# ML estimates

With ML-r²SCAN, we obtain for Ba2Pd5Ge (space group I4mm) a bulk-to-shear modulus ratio of 3.23. Calculations on magnesium silicon nitride (space group Cm) with ML-r²SCAN yield a bulk-to-shear modulus ratio of 1.68. Calculations on LaPd2Zn (space group Pca21) with ML-r²SCAN yield a bulk-to-shear modulus ratio of 3.35. Calculations on La2TaPd4Sn3 (space group P-6m2) with ML-r²SCAN yield a bulk-to-shear modulus ratio of 3.91.